# Values estimated by a neural network for materials that may not exist (not calculations)

- Y2Hg (I4/mmm): ML-vdW-DF3-opt2 formation energy -0.38 eV per atom